Machine-learning estimates, not calculations

{"formula": "boron nitride", "sg": "F4̄3m, no. 216", "case": "complex of Sr incorporated on the B sublattice and Be incorporated on the B sublattice", "xc": "ML-predicted HSE06 hybrid DFT", "E_bind (Be_B⁻¹ + Sr_B⁺¹ + h⁺ → (Be_B–Sr_B)⁺¹, positive if bound) [eV]": 1.54}
{"formula": "zinc-blende ZnS", "sg": "F-43m", "case": "Al on Zn's site next to interstitial Cu", "xc": "surrogate HSE06 hybrid DFT", "E_bind (Al_Zn⁺¹ + Cuᵢ⁺¹ → (Al_Zn–Cuᵢ)⁺², positive if bound) [eV]": -0.37}
{"formula": "ordered Hf₀.₅Zr₀.₅O₂", "sg": "Pc, no. 7", "case": "complex of Ta incorporated on the Zr sublattice and Sr incorporated on the Hf sublattice, atomically ordered alloy", "xc": "ML-predicted HSE06 hybrid DFT", "E_bind (Sr_Hf⁰ + Ta_Zr⁺¹ → (Sr_Hf–Ta_Zr)⁺¹, positive if bound) [eV]": 0.22}
{"formula": "4H-silicon carbide", "case": "complex of a Si vacancy and P incorporated on the C sublattice", "xc": "ML-predicted HSE06 hybrid DFT", "E_bind (P_C⁺¹ + V_Si⁰ → (P_C–V_Si)⁺¹, positive if bound) [eV]": 1.6}
{"formula": "monoclinic ZrO2", "sg": "P21/c", "case": "Sc on Zr's site next to Si on O's site", "xc": "ML-HSE06 hybrid DFT", "E_bind (Sc_Zr⁻¹ + Si_O⁻¹ → (Sc_Zr–Si_O)⁻², positive if bound) [eV]": 0.01}
{"formula": "wurtzite GaN", "sg": "P63mc", "case": "Li on Ga's site next to interstitial N", "xc": "ML-predicted HSE06 hybrid DFT", "E_bind (neutral pair from neutral constituents, positive if bound) [eV]": 4.07}
{"formula": "monoclinic HfO2", "sg": "P21/c", "case": "La on Hf's site next to Ni on Hf's site", "xc": "ML-HSE06 hybrid DFT", "E_bind (La_Hf⁰ + Ni_Hf⁺¹ → (La_Hf–Ni_Hf)⁺¹, positive if bound) [eV]": 1.05}
{"formula": "zinc-blende InP", "sg": "F-43m", "case": "Na on In's site next to interstitial Ni", "xc": "ML-estimated HSE06 hybrid DFT", "E_bind (Na_In⁻¹ + Niᵢ⁺¹ → (Na_In–Niᵢ)⁰, positive if bound) [eV]": 1.74}
{"formula": "Cu2O", "sg": "Pn-3m", "case": "Al on Cu's site next to Mg on Cu's site", "xc": "ML-predicted HSE06 hybrid DFT", "E_bind (neutral pair from neutral constituents, positive if bound) [eV]": -0.12}
{"formula": "wurtzite zinc oxide", "sg": "P6₃mc, no. 186", "case": "complex of interstitial Cl and Cl incorporated on the O sublattice", "xc": "ML-HSE06 hybrid DFT", "E_bind (Cl_O⁺¹ + Clᵢ⁺¹ → (Cl_O–Clᵢ)⁺², positive if bound) [eV]": -0.62}
{"formula": "cubic scandium oxide", "sg": "Ia3̄, no. 206", "case": "complex of interstitial Mn and Cl incorporated on the O sublattice", "xc": "ML-HSE06 hybrid DFT", "E_bind (Cl_O⁺¹ + Mnᵢ⁺¹ → (Cl_O–Mnᵢ)⁺², positive if bound) [eV]": -0.1}
{"formula": "rutile SnO2", "sg": "P42/mnm", "case": "In on Sn's site next to In on Sn's site", "xc": "ML-HSE06 hybrid DFT", "E_bind (In_Sn⁰ + In_Sn⁺¹ → (In_Sn–In_Sn)⁺¹, positive if bound) [eV]": 0.6}
{"formula": "silicon-I", "case": "complex of interstitial Ni and interstitial N", "xc": "estimated HSE06 hybrid DFT", "E_bind (neutral pair from neutral constituents, positive if bound) [eV]": 0.76}
{"formula": "rutile titanium dioxide", "case": "complex of Cu incorporated on the Ti sublattice and Al incorporated on the Ti sublattice", "xc": "ML-predicted HSE06 hybrid DFT", "E_bind (neutral pair from neutral constituents, positive if bound) [eV]": 0.65}
{"formula": "cubic diamond (carbon)", "case": "complex of a substitutional Ga impurity and a substitutional Al impurity", "xc": "ML-estimated HSE06 hybrid DFT", "E_bind (Al_C⁻¹ + Ga_C⁻¹ → (Al_C–Ga_C)⁻², positive if bound) [eV]": -3.47}
{"formula": "zinc-blende GaP", "sg": "F-43m", "case": "La on Ga's site next to Zn on Ga's site", "xc": "estimated HSE06 hybrid DFT", "E_bind (La_Ga⁰ + Zn_Ga⁻¹ → (La_Ga–Zn_Ga)⁻¹, positive if bound) [eV]": 0.06}
{"formula": "bixbyite indium oxide", "sg": "Ia3̄, no. 206", "case": "complex of Y incorporated on the In sublattice and Ba incorporated on the In sublattice", "xc": "ML-estimated HSE06 hybrid DFT", "E_bind (Ba_In⁰ + Y_In⁰ → (Ba_In–Y_In)⁰, positive if bound) [eV]": 0.11}
{"formula": "α-alumina", "case": "complex of antisite O on the Al sublattice and Cl incorporated on the O sublattice", "xc": "surrogate HSE06 hybrid DFT", "E_bind (Cl_O⁺¹ + O_Al⁺³ → (Cl_O–O_Al)⁺⁴, positive if bound) [eV]": 0.6}
{"formula": "zinc-blende GaAs", "sg": "F-43m", "case": "Na on Ga's site next to Sn on Ga's site", "xc": "ML-HSE06 hybrid DFT", "E_bind (E_F = E_v + E_g/2, positive if bound) [eV]": 0.56}
{"formula": "α-quartz silica", "case": "complex of P incorporated on the Si sublattice and Li incorporated on the Si sublattice", "xc": "ML-estimated HSE06 hybrid DFT", "E_bind (n-type limit, E_F = E_c, positive if bound) [eV]": -0.19}
{"formula": "IGZO", "sg": "P2/m, no. 10", "case": "complex of an O self-interstitial and Re incorporated on the Ga sublattice, atomically ordered alloy", "xc": "ML-predicted HSE06 hybrid DFT", "E_bind (neutral pair from neutral constituents, positive if bound) [eV]": 1.79}
{"formula": "zinc-blende SiGe", "sg": "F-43m", "case": "B on Ge's site next to interstitial Mn, an ordered alloy", "xc": "estimated HSE06 hybrid DFT", "E_bind (neutral pair from neutral constituents, positive if bound) [eV]": 1.35}
{"formula": "beta-Si3N4", "sg": "P63/m", "case": "Zn on Si's site next to interstitial Be", "xc": "ML-HSE06 hybrid DFT", "E_bind (Zn_Si⁻² + Beᵢ⁺² → (Zn_Si–Beᵢ)⁰, positive if bound) [eV]": 3.48}
{"formula": "CuAu-I ordered InGaAs2", "sg": "P-4m2", "case": "Be on Ga's site next to Zn on Ga's site, an ordered alloy", "xc": "surrogate HSE06 hybrid DFT", "E_bind (neutral pair from neutral constituents, positive if bound) [eV]": -0.29}